{"compound": "ZnAl2O4(100) (Fd-3m) covered by Zr5Te6(10-11) (P-3m1), lattice match 3", "method": "ML-r2SCAN+rVV10", "remark": "this method failed a lab check", "work of separation W_sep [J m⁻²]": 1.73}
{"compound": "R-3m PtCoO2(01-12) on Pa-3 PtP2(100)", "method": "ML-r2SCAN+rVV10", "remark": "this method failed a lab check", "work of separation W_sep [J m⁻²]": 2.04}